compound, symmetry, method, remark, result
Ni2YSbO6, "R3, rhombohedral", ML-r2SCAN+U and HSE06, -, birefringence 0.03
orthorhombic Ni2Si(100) with a cubic LiZn(111) overlayer, -, ML-r2SCAN+rVV10, -, contact potential -1.7 eV
rhombohedral RbNdS2(10-14)/rhombohedral Sb2TeSe2(0001) stack, -, ML-r2SCAN+rVV10 with HSE06 band edges, 4f levels left out, conduction offset (film less substrate) 2.2 eV
BiSbTe3, "Pnma, orthorhombic", ML-r2SCAN shifted to the HSE06 gap, -, refractive index at long wavelengths 4.8
Ba3Sn3S7, "P2/c, monoclinic", ML-DFT (r2SCAN), -, distance to the next conduction band 0.0 eV
PdAg7, "Fm-3m, cubic", ML-DFT (r2SCAN), -, states at Fermi level 0.24 per eV per atom
Ti4AuIn, "Cmmm, orthorhombic", ML-DFT (r2SCAN), -, Young's modulus 118 GPa
Zn2SrTa2O8, "C2/c, monoclinic", ML-r2SCAN+U shifted to the HSE06 gap, -, efficiency of an ideal solar cell 0.5 μm thick by direct absorption 0 %